About these data: all values are estimated by a machine-learned model of the named method and are neither calculated nor measured. Some random noise has been added.

With the ML-HSE06 functional, the defect binding energy (pair and separate parts all uncharged, positive means bound) for Ge (Fd-3m) containing Y at a site normally held by Ge and a substitutional Br atom as nearest neighbours works out to about 3.2 eV.
The ML-HSE06 value of the incremental interstitial binding energy for a single Hf interstitial bound to a vacant site bordered by two Se in substitutional positions in Ge (remark: all defects neutral) is about 2.9 eV.
Density functional theory with ML-r2SCAN+rVV10 puts the relaxed separation work (lower of the values for leaving the impurity on the film or on the substrate) for the interface between Ni(001) and SrO-ended SrTiO3(001) (cubic perovskite structure) containing S impurities at 6.6e14 cm⁻² (remark: this method failed a lab check: a work of adhesion's change between two substrates) at about 0.66 J/m2.
The ML-r2SCAN segregation energy for interstitial Hf at the interface that Si(110) forms with Zr5Ge3 (Mn5Si3 type) (remark: an idealized interface) is -1.51 eV.
In the ML-r2SCAN description of interstitial Na at an interface site in the Rh2Si (Co2Si type)/Si(110) stack (remark: an idealized interface), the segregation energy per atom (most stable interface position minus a position inside the semiconductor) is -1.50 eV.
